Compound & Symmetry & Theory & Estimated E$_g$ [eV] \\
\hline
Ca$_3$Fe$_2$Ge$_4$O$_{14}$ & Cc & ML-HSE06 & 4.01 \\
CrSb$_2$S$_4$Br & Pna2$_1$ & ML-HSE06 & 1.96 \\